orthorhombic BaAgZn3 (Cmcm, no. 63) / ML-r2SCAN / elastic constant (C44): 15.7 GPa
Na3Rb2US6 (C2/m) / ML-r2SCAN shifted to the HSE06 gap / efficiency of an ideal solar cell 0.5 μm thick by direct absorption: 14.2 %
SrV2O6 (P21/c) / ML-r2SCAN / distance to the next valence band: 0.001 eV
cubic HgSc2Se4 (111) surface (Fd-3m, no. 227) / ML-r2SCAN / estimated gap at face: 0.22 eV
orthorhombic Li3SbSe3 (100) surface (Pna2_1, no. 33) / ML-r2SCAN / filled surface states above valence top: 0.201 eV
monoclinic Sr3Co2Ga3 (C2/m, no. 12) / ML-r2SCAN / Debye temperature: 246 K
hexagonal MoRhP (P-62m, no. 189) / ML-r2SCAN / highest plasma frequency: 2.35 eV
cubic TiNbCo2 (Fm-3m, no. 225) / ML-r2SCAN / Poisson ratio: 0.303